Crystal, Symmetry, Functional, Plasma frequency [eV]
Fe3 Ni2 Rh1, #1, ML-r2SCAN meta-GGA, 4.53